{"formula": "CdIn8Sn4Hg3As16", "sg": "No. 123", "case": "Cd vacancy diffusion, ion charge: 2, path: the easiest", "xc": "ML-r²SCAN+rVV10 on a learned potential's paths", "migration barrier [eV]": 1.91}
{"formula": "O in Pt at 900 K", "xc": "ML-r2SCAN meta-GGA", "free energy of segregation to grain boundaries [eV]": -0.46}